ML-HSE06 gives B on S's site in Zn2O(SO4) in C2/m (remark: further charges may be stable) a (0/−) level relative to the valence band maximum of 1.02 eV.
ML-HSE06 predicts that Ca on Sb's site in RbCaSb in P4/nmm (remark: further charges may be stable) has a (0/−) level relative to the valence band maximum of 1.89 eV.
ML-DD-RSH-CAM predicts that a missing Ag atom in Ag2 In1 Te4 Y1 in I-4 (remark: further charges may be stable) has a (0/−) level relative to the valence band maximum of 0.07 eV.
ML-HSE06 gives a Ge antisite on the Tl site in Ag1 Ge1 Te4 Tl1 in I-4 (remark: further charges may be stable) a (0/−) level relative to the valence band maximum of 0.67 eV.
ML-r2SCAN+rVV10 with HSE06 band edges predicts that Rh vacancy in HfZrRh2Sb2 in R3m (remark: further charges may be stable) has a (0/−) level relative to the valence band maximum of 1.19 eV.
ML-DD-RSH-CAM gives a missing O atom in Ag1 Ca2 O6 W1 in P1 (remark: further charges may be stable) a (0/−) level relative to the valence band maximum of 2.37 eV.
ML-r2SCAN with HSE06 band edges predicts that C on P's site in Ca2BeP2 in Pmm2 (remark: further charges may be stable) has a (0/−) level relative to the valence band maximum of 0.25 eV.
ML-r2SCAN+rVV10 with HSE06 band edges predicts that N on S's site in Cd2SeS in P3m1 (remark: further charges may be stable) has a (0/−) level relative to the valence band maximum of 0.30 eV.
ML-HSE06 gives Co on the Ga site in ordered Ga0.75Al0.25As in P-43m (remark: further charges may be stable) a (0/−) level relative to the valence band maximum of 0.04 eV.
ML-HSE06 gives the Se self-interstitial in Ge1 O9 Pt2 Se3 in P21/c (remark: further charges may be stable) a (0/−) level relative to the valence band maximum of 2.32 eV.
ML-HSE06 gives C on O's site in Y3ScO6 in R-3 (remark: further charges may be stable) a (0/−) level relative to the valence band maximum of 3.47 eV.
ML-HSE06 predicts that Cr on Ga's site in Ga7AlO12 in P-1 (remark: further charges may be stable) has a (0/−) level relative to the valence band maximum of 4.28 eV.
ML-HSE06 predicts that O vacancy in Si(SO3)2 in P21/c (remark: further charges may be stable) has a (0/−) level relative to the valence band maximum of 5.07 eV.
ML-r2SCAN with HSE06 band edges predicts that Mg on Al's site in Ca3AlN3 in P21/c (remark: further charges may be stable) has a (0/−) level relative to the valence band maximum of 0.69 eV.
ML-r2SCAN with HSE06 band edges predicts that Nb on the Mo site in F1 Mo1 O4 Tm1 in C2/m (remark: further charges may be stable; 4f levels left out) has a (0/−) level relative to the valence band maximum of 1.58 eV.
ML-r2SCAN with HSE06 band edges gives Hf on Y's site in Sr6Y2Al4O15 in C2 (remark: further charges may be stable) a (0/−) level relative to the valence band maximum of 5.54 eV.